Predictions of a model fitted to DFT for real and hypothetical materials:

[ML-r2SCAN+rVV10] orthorhombic Ta₆W₅Ir (No. 71): estimated band gap = 0.0 eV